Estimated by a model fitted to DFT

Task: estimate the ML-estimated HSE06 result for a La_In substitution next to Sb substituting for In in bixbyite In2O3 in Ia-3.
Answer: binding energy evaluated at the host's own trapped hole's level -0.11 eV

Q: What does ML-predicted HSE06 give for substitutional Mg on the Si site adjacent to an extra Be atom between lattice sites in 4H-SiC?
A: The pair binding energy (Mg_Si(-2) + Be_i(+2) → Mg_Si–Be_i(0)) is 3.25 eV.

Task: estimate the ML-HSE06 result for a single As vacancy paired with substitutional W on the Al site at nearest-neighbour distance in zinc-blende AlAs (remark: shallow levels aren't counted).
Answer: transition level above valence band (-1/-2) 2.01 eV

Q: What does ML-estimated HSE06 give for P substituting for O paired with S in place of one O atom in α-SnO in P4/nmm (remark: shallow levels aren't counted)?
A: The E(+1/0) − E_VBM is 0.22 eV.

Q: What does surrogate HSE06 give for a complex of arsenic at a gallium site and strontium substituting for gallium in wurtzite GaN?
A: The stabilization energy of the pair in As_Ga(0) + Sr_Ga(-1) → As_Ga–Sr_Ga(-1) is 0.44 eV.

Q: What does ML-HSE06 give for the nearest-neighbour configuration of a single H interstitial and Ba on the Zr sublattice in monoclinic ZrO2 in P21/c?
A: The neutral binding energy is 3.84 eV.

Task: estimate the surrogate HSE06 result for Lu at a Ti site paired with a Re_Ti substitution in rutile TiO2 (remark: shallow levels aren't counted).
Answer: thermodynamic charge transition level (0/-1) from the valence band 2.92 eV

Task: estimate the ML-predicted HSE06 result for Ga on S's site next to N on S's site in bulk 2H-WS2 (remark: shallow levels aren't counted).
Answer: transition level above valence band (-1/-2) 1.25 eV

Task: estimate the ML-predicted r2SCAN result for the interstitial Be atom carrying total charge 0 in α-quartz SiO2.
Answer: rate-limiting migration barrier 1.4 eV

Q: What does ML-estimated HSE06 give for Mn on Al's site next to Nb on La's site in rhombohedral LaAlO3 (remark: shallow levels aren't counted)?
A: The transition level above valence band (-1/-2) is 4.68 eV.

Task: estimate the ML-estimated HSE06 result for Cd on Al's site next to Li on Al's site in α-Al2O3 (remark: shallow levels aren't counted).
Answer: +2/+1 level, VBM-referenced 0.2 eV

Task: estimate the surrogate HSE06 result for Ti on Zn's site next to Zr on Zn's site in zinc-blende ZnSe.
Answer: binding energy when E_F lies at mid-gap -0.13 eV

Q: What does ML-estimated HSE06 give for calcium in place of one yttrium atom next to a nickel interstitial in cubic Y2O3 in Ia-3?
A: The binding energy (positive if they attract) (Ca_Y(0) + Ni_i(+2) → Ca_Y–Ni_i(+2)) is 1.15 eV.

Task: estimate the surrogate HSE06 result for a complex of Si on the Hf sublattice and the Mg-on-Zr substitution at nearest-neighbour separation in HfZrO4 in Pc (an ordered alloy) (remark: shallow levels aren't counted).
Answer: transition level below conduction band (-3/-4) 0.28 eV

Task: estimate the surrogate HSE06 result for one As atom in place of a host Sb atom with a single Cl atom replacing Sb as its nearest neighbour in zinc-blende GaSb (remark: shallow levels aren't counted).
Answer: energy of the +1/0 transition above the valence band top 0.38 eV

Task: estimate the surrogate HSE06 result for Y at a site normally held by Ga as a nearest neighbour of the Zn_Ga substitutional defect in β-Ga2O3 in C2/m.
Answer: binding energy of the complex formed via Y_Ga(0) + Zn_Ga(+1) → Y_Ga–Zn_Ga(+1) 0.1 eV

Task: estimate the ML-estimated HSE06 result for Zr at a site normally held by Mg as a nearest neighbour of Mn on the Mg sublattice in B1 MgO (remark: shallow levels aren't counted).
Answer: transition level for +2/+1 relative to the VBM 4.45 eV

Task: estimate the ML-predicted HSE06 result for diffusing Mn interstitials in charge state +2 in wurtzite AlN.
Answer: migration energy 2.08 eV

Q: What does estimated HSE06 give for a complex of one Sn atom in place of a host Zn atom and interstitial Cr at nearest-neighbour separation in wurtzite ZnO?
A: The complex binding energy with E_F at the conduction band's bottom is 0.65 eV.

Q: What does ML-estimated HSE06 give for a carbon atom occupying an oxygen site paired with silicon at a germanium site in quartz-type GeO2 (remark: shallow levels aren't counted)?
A: The ε(+1/0) referenced to the valence band edge is 2.54 eV.

Task: estimate the surrogate HSE06 result for a Na atom at an interstitial site beside a N atom at an interstitial site in silicon (remark: shallow levels aren't counted).
Answer: energy of the +2/+1 transition above the valence band top 0.06 eV

Q: What does ML-predicted HSE06 give for the 1NN complex of a single S atom replacing N with C at a site normally held by Si in sinoite (Si2N2O)?
A: The reaction energy gain for C_Si(0) + S_N(-1) → C_Si–S_N(-1) is 2.74 eV.

Task: estimate the ML-predicted HSE06 result for C on the N site next to Mg at a Si site in β-Si3N4.
Answer: energy gain upon C_N(0) + Mg_Si(-2) → C_N–Mg_Si(-2) -0.33 eV

Task: estimate the ML-estimated HSE06 result for Sc on Hf's site next to interstitial Ni in monoclinic HfO2 (remark: shallow levels aren't counted).
Answer: (+1/0) level measured from the valence band maximum 2.53 eV

Q: What does ML-estimated HSE06 give for the first-neighbour pair formed by interstitial F and substitutional Al on the C site in diamond (remark: shallow levels aren't counted)?
A: The position of the -1/-2 level above the VBM is 3.2 eV.

Task: estimate the ML-estimated HSE06 result for the first-neighbour pair formed by substitutional Ta on the La site and the O_i defect in hexagonal La2O3.
Answer: energy released by the reaction Ta_La(0) + O_i(-2) → Ta_La–O_i(-2) 0.66 eV

Task: estimate the estimated HSE06 result for B substituting for Ca next to Si substituting for Ca in alpha-CaF2 (remark: shallow levels aren't counted).
Answer: energy of the -2/-3 transition above the valence band top 8.86 eV

Task: estimate the ML-predicted r2SCAN result for migration of interstitial Hf in CdTe in F-43m (zinc-blende, charge +2).
Answer: kinetic barrier to long-range diffusion 1.2 eV

Task: estimate the estimated HSE06 result for the Cu_i defect next to C occupying one S site in 2H-MoS2 (remark: shallow levels aren't counted).
Answer: location of ε(0/-1) above the valence band edge 0.5 eV

Task: estimate the ML-estimated HSE06 result for Pt on the Ge site next to a Cr atom at an interstitial site in diamond-cubic Ge in Fd-3m (remark: shallow levels aren't counted).
Answer: E_C − ε(0/-1) 0.02 eV

Task: estimate the ML-HSE06 result for a complex of a Ge atom occupying a Zr site and Ta on the Si site in ZrSiO4 in I41/amd (remark: shallow levels aren't counted).
Answer: -1/-2 level relative to the VBM 5.81 eV

Task: estimate the estimated HSE06 result for an interstitial C atom in the first coordination shell of Ge at a site normally held by In in zinc-blende InP.
Answer: binding energy associated with Ge_In(+1) + C_i(+2) → Ge_In–C_i(+3) -0.36 eV